These calculated values have been blurred a little, so none is exact.

Next is Ti on Mo's site next to a vacancy of Mo in 2H-MoS2 (P63/mmc), where approximate hybrid DFT (HSE06) puts the pairing energy for Ti_Mo× + Va_Mo× -> (Ti_Mo-Va_Mo)× (energy cost of separating the pair) at about 0.96 eV.
The approximate hybrid DFT (HSE06) prediction for the pairing energy for Fermi level at the valence band maximum (energy cost of separating the pair) of the F_O-Ti_Hf complex in HfSiO4 (hafnium orthosilicate) (I41/amd) is about 0.06 eV.
With approximate DFT (r2SCAN), the pairing energy for Sr_Hf′′ + Cu_i•• -> (Sr_Hf-Cu_i)× (energy cost of separating the pair) for Sr on Hf's site next to interstitial Cu in monoclinic HfO2 (P21/c) is 1.08 eV.
Q: What is the approximate hybrid DFT (HSE06) pairing energy for Fermi level at the valence band maximum (energy cost of separating the pair) for Cu on Ga's site next to Mg on Ga's site in zinc-blende GaAs (F-43m)? A: -0.37 eV.
The approximate hybrid DFT (HSE06) data give the pairing energy for W_Hf•• + Va_Hf′ -> (W_Hf-Va_Hf)• (energy cost of separating the pair) for the W_Hf-Va_Hf complex in monoclinic hafnium dioxide (remark: the host may rearrange around W_Hf–v_Hf(+1); W_Hf–v_Hf can rearrange into a lower defect; the host may rearrange around v_Hf(-1)) as about 0.76 eV.
Our approximate hybrid DFT (HSE06) estimate of the pairing energy for Fermi level at the valence band maximum (energy cost of separating the pair) for the B_Ge-Sb_Si complex in zinc-blende SiGe (F-43m, alloy in an ordered configuration) is about 0.0 eV.
Our approximate hybrid DFT (HSE06) estimate of the pairing energy for Fermi level at the conduction band minimum (energy cost of separating the pair) for a vanadium substitutional on Si complexed with a F interstitial defect in 4H-silicon carbide is -0.12 eV.
The approximate hybrid DFT (HSE06) result for the pairing energy for Fermi level at the host's own trapped hole's level (energy cost of separating the pair) of F on O's site next to Nb on Zr's site in monoclinic ZrO2 (P21/c) is -0.8 eV.
The approximate PBE0 functional places the pairing energy for Va_O•• + Va_Si× -> (Va_O-Va_Si)•• (energy cost of separating the pair) for the Va_O-Va_Si complex in HfSiO4 (hafnium orthosilicate) (I41/amd) (remark: v_O–v_Si(+2) can rearrange into a lower defect; the host may rearrange around v_O–v_Si(+2); v_O–v_Si can rearrange into a lower defect; v_Si(0) can rearrange into a lower defect; v_Si can rearrange into a lower defect) at about 3.5 eV.
Question: For the N_O-Si_Sc complex in cubic scandium(III) oxide (Ia-3), what is the pairing energy for N_O•••• + Si_Sc• -> (N_O-Si_Sc)••••• (energy cost of separating the pair) in approximate DFT (r2SCAN)? Answer: 0.79 eV.
For the O_As-H_i complex in ZB gallium(III) arsenide (remark: the host may rearrange around O_As(-1)), we find the approximate hybrid DFT (HSE06) pairing energy for Fermi level at the conduction band minimum (energy cost of separating the pair) to be about 1.11 eV.
We consider the Al_Hf-In_Hf complex in monoclinic hafnium dioxide (P21/c), for which the approximate hybrid DFT (HSE06) pairing energy for Fermi level at the conduction band minimum (energy cost of separating the pair) is 0.74 eV.
